the ZnS0.125Se0.875–Ge heterointerface on Si0.5625Ge0.4375(001) was studied in ML-HSE06 + spin-orbit coupling (remark: this method failed a lab check), where its conduction band offset of Ge with respect to ZnS0.125Se0.875 equals 0.01 eV.
AlAs0.3125Sb0.6875/Al0.8125Ga0.1875As0.6875Sb0.3125 on Al0.5625Ga0.4375Sb(001) was studied in ML-HSE06 + spin-orbit coupling (remark: this method failed a lab check), where its conduction band offset of Al0.8125Ga0.1875As0.6875Sb0.3125 with respect to AlAs0.3125Sb0.6875 equals -0.21 eV.
Ge/AlAs0.6875Sb0.3125 on GaAs(001) was studied in ML-HSE06 + spin-orbit coupling (remark: this method failed a lab check), where its conduction band offset of AlAs0.6875Sb0.3125 with respect to Ge equals -0.09 eV.
Within ML-HSE06 + spin-orbit coupling, the InP–In0.4375Al0.5625As0.625P0.375 heterointerface on GaSb(001) (remark: this method failed a lab check) is found to have a conduction band offset of In0.4375Al0.5625As0.625P0.375 with respect to InP of 0.39 eV.
the InAs–In0.5Al0.5As0.5Sb0.5 heterointerface on InSb(001) was studied in ML-HSE06 + spin-orbit coupling (remark: this method failed a lab check), where its conduction band offset of In0.5Al0.5As0.5Sb0.5 with respect to InAs equals 0.81 eV.
the Cd0.6875Mg0.3125Se–GaAs heterointerface on GaSb(110) was studied in ML-HSE06 + spin-orbit coupling (remark: this method failed a lab check), where its conduction band offset of GaAs with respect to Cd0.6875Mg0.3125Se equals -0.55 eV.
Within ML-HSE06 + spin-orbit coupling, the In0.5Al0.4375Ga0.0625As–GaAs0.6875Sb0.3125 heterointerface on In0.4375Ga0.5625As(001) (remark: this method failed a lab check) is found to have a conduction band offset of GaAs0.6875Sb0.3125 with respect to In0.5Al0.4375Ga0.0625As of -0.08 eV.
the GaAs0.75Sb0.25–In0.3125Ga0.6875As0.9375P0.0625 heterointerface on In0.6875Ga0.3125As(001) was studied in ML-HSE06 + spin-orbit coupling (remark: this method failed a lab check), where its conduction band offset of In0.3125Ga0.6875As0.9375P0.0625 with respect to GaAs0.75Sb0.25 equals -0.18 eV.
Within ML-HSE06 + spin-orbit coupling, the GaAs0.875P0.125–In0.4375Ga0.5625P heterointerface on In0.25Ga0.75As(001) (remark: this method failed a lab check) is found to have a conduction band offset of In0.4375Ga0.5625P with respect to GaAs0.875P0.125 of 0.18 eV.
Within ML-HSE06 + spin-orbit coupling, Al0.25Ga0.75P/In0.1875Al0.75Ga0.0625As0.5625P0.4375 on AlP(001) (remark: this method failed a lab check) is found to have a conduction band offset of In0.1875Al0.75Ga0.0625As0.5625P0.4375 with respect to Al0.25Ga0.75P of -0.30 eV.
Within ML-HSE06 + spin-orbit coupling, the In0.3125Ga0.6875As0.25Sb0.75–InAs0.125P0.875 heterointerface on InP(001) (remark: this method failed a lab check) is found to have a conduction band offset of InAs0.125P0.875 with respect to In0.3125Ga0.6875As0.25Sb0.75 of -0.25 eV.
the MgTe–In0.5Ga0.5Sb heterointerface on InP(001) was studied in ML-HSE06 + spin-orbit coupling (remark: this method failed a lab check), where its conduction band offset of In0.5Ga0.5Sb with respect to MgTe equals -0.63 eV.
Within ML-HSE06 + spin-orbit coupling, the In0.125Ga0.875As–Si0.625Ge0.375 heterointerface on In0.125Ga0.875As(001) (remark: this method failed a lab check) is found to have a conduction band offset of Si0.625Ge0.375 with respect to In0.125Ga0.875As of -0.19 eV.
the GaSb–In0.9375Ga0.0625As0.8125Sb0.1875 heterointerface on InP0.6875Sb0.3125(001) was studied in ML-HSE06 + spin-orbit coupling (remark: this method failed a lab check), where its conduction band offset of In0.9375Ga0.0625As0.8125Sb0.1875 with respect to GaSb equals -0.89 eV.
the In0.75Ga0.25As0.1875P0.8125–InP heterointerface on InP(110) was studied in ML-HSE06 + spin-orbit coupling (remark: this method failed a lab check), where its conduction band offset of InP with respect to In0.75Ga0.25As0.1875P0.8125 equals 0.09 eV.
the GaAs0.9375P0.0625–MgS0.3125Se0.4375Te0.25 heterointerface on GaAs(001) was studied in ML-HSE06 + spin-orbit coupling (remark: this method failed a lab check), where its conduction band offset of MgS0.3125Se0.4375Te0.25 with respect to GaAs0.9375P0.0625 equals 0.38 eV.
the In0.8125Ga0.1875As0.6875P0.3125–In0.3125Ga0.6875As0.5P0.5 heterointerface on GaAs(001) was studied in ML-HSE06 + spin-orbit coupling (remark: this method failed a lab check), where its conduction band offset of In0.3125Ga0.6875As0.5P0.5 with respect to In0.8125Ga0.1875As0.6875P0.3125 equals 0.40 eV.
the AlAs0.375Sb0.625–In0.125Al0.875As0.625Sb0.375 heterointerface on InAs0.0625P0.9375(110) was studied in ML-HSE06 + spin-orbit coupling (remark: this method failed a lab check), where its conduction band offset of In0.125Al0.875As0.625Sb0.375 with respect to AlAs0.375Sb0.625 equals 0.09 eV.
Within ML-HSE06 + spin-orbit coupling, the In0.625Al0.375As0.5625P0.4375–In0.625Al0.375P heterointerface on InP(001) (remark: this method failed a lab check) is found to have a conduction band offset of In0.625Al0.375P with respect to In0.625Al0.375As0.5625P0.4375 of 0.25 eV.
Within ML-HSE06 + spin-orbit coupling, the In0.875Al0.125P–In0.5Ga0.5As0.5Sb0.5 heterointerface on InP(001) (remark: this method failed a lab check) is found to have a conduction band offset of In0.5Ga0.5As0.5Sb0.5 with respect to In0.875Al0.125P of -0.16 eV.
the Al0.1875Ga0.8125As–In0.125Al0.1875Ga0.6875As0.75Sb0.25 heterointerface on GaAs(001) was studied in ML-HSE06 + spin-orbit coupling (remark: this method failed a lab check), where its conduction band offset of In0.125Al0.1875Ga0.6875As0.75Sb0.25 with respect to Al0.1875Ga0.8125As equals -0.01 eV.
In0.5Ga0.5As/ZnS0.625Se0.1875Te0.1875 on Si(110) was studied in ML-HSE06 + spin-orbit coupling (remark: this method failed a lab check), where its conduction band offset of ZnS0.625Se0.1875Te0.1875 with respect to In0.5Ga0.5As equals 0.51 eV.
GaAs0.125Sb0.875/In0.125Ga0.875As on In0.75Al0.25As(001) was studied in ML-HSE06 + spin-orbit coupling (remark: this method failed a lab check), where its conduction band offset of In0.125Ga0.875As with respect to GaAs0.125Sb0.875 equals -0.62 eV.
Within ML-HSE06 + spin-orbit coupling, the In0.4375Ga0.5625As–In0.6875Al0.3125As heterointerface on GaAs(001) (remark: this method failed a lab check) is found to have a conduction band offset of In0.6875Al0.3125As with respect to In0.4375Ga0.5625As of 0.20 eV.
the In0.0625Al0.9375N–GaN heterointerface on Al0.625Ga0.375N(10−10) was studied in ML-HSE06 + spin-orbit coupling (remark: this method failed a lab check), where its conduction band offset of GaN with respect to In0.0625Al0.9375N equals -0.81 eV.
Within ML-HSE06 + spin-orbit coupling, the MgS0.875Se0.125–Zn0.5625Mg0.4375Se heterointerface on Ge(001) (remark: this method failed a lab check) is found to have a conduction band offset of Zn0.5625Mg0.4375Se with respect to MgS0.875Se0.125 of -0.37 eV.
the In0.5Ga0.5P–In0.125Ga0.875As heterointerface on AlP0.6875Sb0.3125(001) was studied in ML-HSE06 + spin-orbit coupling (remark: this method failed a lab check), where its conduction band offset of In0.125Ga0.875As with respect to In0.5Ga0.5P equals -0.34 eV.
Within ML-HSE06 + spin-orbit coupling, the Si0.875Ge0.125–Si0.78125Ge0.21875 heterointerface on Si(001) (remark: this method failed a lab check) is found to have a conduction band offset of Si0.78125Ge0.21875 with respect to Si0.875Ge0.125 of 0.03 eV.
Within ML-HSE06 + spin-orbit coupling, the InP0.125Sb0.875–In0.1875Al0.8125As0.375Sb0.625 heterointerface on InP0.25Sb0.75(001) (remark: this method failed a lab check) is found to have a conduction band offset of In0.1875Al0.8125As0.375Sb0.625 with respect to InP0.125Sb0.875 of 0.58 eV.
the In0.3125Ga0.6875As0.75Sb0.25–In0.9375Ga0.0625As0.25P0.75 heterointerface on GaP(001) was studied in ML-HSE06 + spin-orbit coupling (remark: this method failed a lab check), where its conduction band offset of In0.9375Ga0.0625As0.25P0.75 with respect to In0.3125Ga0.6875As0.75Sb0.25 equals -0.09 eV.
In0.4375Ga0.5625Sb/In0.25Al0.75As0.25Sb0.75 on InAs(001) was studied in ML-HSE06 + spin-orbit coupling (remark: this method failed a lab check), where its conduction band offset of In0.25Al0.75As0.25Sb0.75 with respect to In0.4375Ga0.5625Sb equals 0.52 eV.
the Al0.3125Ga0.6875As–AlAs heterointerface on InP(001) was studied in ML-HSE06 + spin-orbit coupling (remark: this method failed a lab check), where its conduction band offset of AlAs with respect to Al0.3125Ga0.6875As equals 0.10 eV.